| Crystal | Functional | Remark | Electron barrier from the first layer into the second [eV] |
|---|---|---|---|
| β-Al0.25Ga1.75O3/β-Ga2O3 on β-Al0.75In0.25GaO3(010) | an ML model of a dielectric-dependent hybrid with spin–orbit coupling | this method failed a lab check | -0.24 |
| SrZr0.75Hf0.25O3/strontium zirconate, pseudomorphic on Y0.5Bi0.5LuO3(001) | an ML model of a dielectric-dependent hybrid with spin–orbit coupling | this method failed a lab check | -0.11 |
| silver niobate/lanthanum scandate, pseudomorphic on Sr0.5Pb0.5TiO3(001) | an ML model of a dielectric-dependent hybrid with spin–orbit coupling | this method failed a lab check | 3.23 |
| CaSnO3/Ba0.5Pb0.5ZrO3 on SrHfO3(001) | an ML model of a dielectric-dependent hybrid with spin–orbit coupling | this method failed a lab check | 0.98 |